Machine-learning estimates, not calculations

* P63/mmc Sr(0001) on C2/m SrBi2O4(100): ML-r2SCAN+rVV10 (remark: this method failed a lab check: work of separation) W_sep 0.5 J m⁻²
* copper (111) [Fm-3m]/Ti8Se3 (20-1) [C2/m] junction: ML-r2SCAN+rVV10 W_sep 3.6 J m⁻²
* Ru5Si3 (010) [Pbam]/dicobalt boride (101) [I4/mcm] junction: ML-r2SCAN+rVV10 W_sep 4.2 J m⁻²
* zinc selenide (111)A [F-43m]/RbDyO2 (10-14) [R-3m] junction: ML-r2SCAN+rVV10 W_sep 0.7 J m⁻²
* zirconium disilicide (021) [Cmcm]/lanthanum scandate (001) [Pnma] junction: ML-r2SCAN+rVV10 (remark: this method failed a lab check: work of separation) W_sep 1.4 J m⁻²
* aluminum phosphide (100) [F-43m]/silicon disulfide (010) [Ibam] junction: ML-r2SCAN+rVV10 W_sep 0.4 J m⁻²
* CoGa (110) [Pm-3m]/lead sulfide (111) [Fm-3m] junction: ML-r2SCAN+rVV10 (remark: this method failed a lab check: work of separation) W_sep 0.8 J m⁻²
* lanthanum scandate (100) [Pnma]/sodium bromide (110) [Fm-3m] junction: ML-r2SCAN+rVV10 W_sep 1 J m⁻²
* praseodymium aluminate (01-12) [R-3c]/tungsten trioxide (001) [P4/nmm] junction: ML-r2SCAN+rVV10 W_sep 1.8 J m⁻²
* titanium trialuminide (112) [I4/mmm]/molybdenum dioxide (100) [P42/mnm] junction: ML-r2SCAN+rVV10 W_sep 2.7 J m⁻²
* magnesium (10-10) [P63/mmc]/YPt2 (111) [Fd-3m] junction: ML-r2SCAN+rVV10 W_sep 3 J m⁻²
* thulium (10-10) [P63/mmc]/Nb3Si2 (100) [P4/mbm] junction: ML-r2SCAN+rVV10 W_sep 3.3 J m⁻²
* LaMg2 (110) [Fd-3m]/titanium dioxide (110) [P42/mnm] junction: ML-r2SCAN+rVV10 (remark: this method failed a lab check: work of separation) W_sep 2.3 J m⁻²
* FeNi (001) [P4/mmm]/indium vanadate (011) [Cmcm] junction: ML-r2SCAN+rVV10 (remark: this method failed a lab check: work of separation) W_sep 1.9 J m⁻²
* P-3m1 CaZn2As2(10-11) on R-3m NaInSe2(10-14): ML-r2SCAN+rVV10 W_sep 0.6 J m⁻²
* Cu3VS4 (110) [P-43m]/lanthanum ferrite (100) [Pnma] junction: ML-r2SCAN+rVV10 W_sep 1 J m⁻²
* P63/mcm Zr5Si3(10-10) on P21/c SrNb2O6(010): ML-r2SCAN+rVV10 (remark: this method failed a lab check: work of separation) W_sep 2.2 J m⁻²
* copper monotelluride (001) [Pmmn]/Ti4O5 (101) [I4/m] junction: ML-r2SCAN+rVV10 W_sep 2.1 J m⁻²
* YGe (010) [Cmcm]/tantalum hemicarbide (01-11) [P-3m1] junction: ML-r2SCAN+rVV10 W_sep 3.1 J m⁻²
* BaAgP (10-10) [P63/mmc]/silicon carbide (100) [F-43m] junction: ML-r2SCAN+rVV10 W_sep 2.8 J m⁻²
* copper (111) on diniobium carbide (01−12): ML-r2SCAN+rVV10 (remark: this method has passed no lab check, and failed one on pairs that react) W_sep 3.1 J m⁻²
* sodium (111) [Im-3m]/InGaAs2 (100) [P-4m2] [zincblende (110)] junction: ML-r2SCAN+rVV10 (remark: this method failed a lab check: work of separation) W_sep 1 J m⁻²
* gold (111) on TiO2-terminated barium titanate (001): ML-r2SCAN+rVV10 (remark: this method failed a lab check: a work of adhesion's change between two substrates) W_sep 0.9 J m⁻²
* NbPd3 (112) [I4/mmm]/nickel arsenide (10-10) [P63/mmc] junction: ML-r2SCAN+rVV10 W_sep 2.7 J m⁻²